| crystal | symmetry | system | functional | remark | result |
|---|---|---|---|---|---|
| WS2(0001) covered by YPt2(111) | - | - | ML-r²SCAN+rVV10 with HSE06 band edges | this method failed a lab check | Schottky barrier to the conduction band 0.58 eV |
| InCrO4F | C2/m | - | ML-r2SCAN meta-GGA | without LO-TO splitting | highest phonon wavenumber at q = 0 (without LO–TO splitting) 1026 cm^-1 |
| Re in Ni at 550 K | - | - | ML-r2SCAN meta-GGA | - | free energy of grain boundary segregation -0.15 eV |
| amorphous Si63H37 at 2.145 g/cm³ | - | - | ML-r2SCAN meta-GGA | a learned potential made the glass | total dielectric constant (electronic + ionic) 12.5 |
| MoAgSi2 | P4mm | - | ML-r2SCAN meta-GGA | - | estimated Eg 0.00 eV |
| C30H24N10O2 | P-1 | - | ML-HSE06 hybrid DFT | - | estimated Eg 3.02 eV |
| AgNbO3/PbHf0.5Ti0.5O3 interface, strained to K0.5Na0.5TaO3 (001) | - | - | an ML model of a dielectric-dependent hybrid + spin-orbit coupling | this method failed a lab check | conduction band offset Ec(second layer) − Ec(first layer) 1.09 eV |
| melt-quenched amorphous Si17Ga16Te54Se13 | - | - | an ML model of a learned potential | - | ρ 4.54 g cm⁻³ |
| In3Si23 | Pm-3n | (111) surface | ML-r2SCAN meta-GGA | - | surface energy per unit area 0.97 J/m^2 |
| amorphous La50Si40Ta10 oxynitride with 16% N | - | - | ML-r2SCAN meta-GGA | a learned potential made the glass | formation energy per atom (ΔEf) -3.05 eV atom⁻¹ |
| Ga2TeF4 | P21/m | at 300 K | ML-r²SCAN+rVV10 | - | isotopically pure κph 2.69 W/(m·K) |
| a-ZrO2 with a crystalline WAlN2 overlayer, interfacial oxygen 7 nm⁻² | - | - | ML-r2SCAN meta-GGA | a learned potential made the glass; this method failed a lab check | gate electrode EWF 4.52 eV |
| GaS(0001) covered by VB2(10-12) | - | - | ML-r²SCAN+rVV10 with HSE06 band edges | this method failed a lab check | Schottky barrier to the conduction band 0.56 eV |
| melt-quenched amorphous Si0.53Mg0.47O0.966N0.376 | - | - | an ML model of a learned potential | - | ρ 2.76 g cm⁻³ |
| amorphous C62Si32B6 at 2.400 g/cm³ | - | - | ML-r2SCAN meta-GGA | a learned potential made the glass | total dielectric constant (electronic + ionic) 13.0 |
| La7Co2Bi3 | Cmmm | - | ML-r²SCAN+rVV10 | - | incompressibility 52 GPa |
| P42/nmc ZrO2(100) on I41/amd BaCu2O2(112) | - | - | ML-r²SCAN+rVV10 with HSE06 band edges | - | valence band offset Ev(film) − Ev(substrate) -2.04 eV |
| SrZr(PO4)2 | P-1 | substitutional niobium impurity at the zirconium site (Nb_Zr) | ML-r²SCAN with HSE06 band edges | further charges may be stable | acceptor ionization energy (1-/0) 4.71 eV |
| InVO4(010)/Ge(111) heterojunction, fit 3 | - | - | ML-r²SCAN+rVV10 with HSE06 band edges | - | valence band offset Ev(film) − Ev(substrate) -3.23 eV |
| CoNi2Cu3 | Pmmn | - | ML-r2SCAN meta-GGA | - | ΔEf 0.06 eV atom⁻¹ |
| Ca3AsP3 | Cmce | substitutional germanium impurity at the phosphorus site (Ge_P) | ML-HSE06 hybrid DFT | further charges may be stable | acceptor ionization energy (1-/0) 0.45 eV |
| amorphous Ge29Si14S31Te26 | - | - | ML-r²SCAN+D3 | a learned potential made the glass | formation energy per atom (ΔEf) -0.20 eV atom⁻¹ |
| Cu(001) bonded to Y2Si2O7(110) | - | - | ML-r²SCAN+rVV10 with HSE06 band edges | - | Schottky barrier to the conduction band 2.38 eV |
| Ni3B2Sb2O9(HSbO4)(OH)2 | Cc | - | ML-r2SCAN meta-GGA | - | hole eff. mass 10.3 m0 |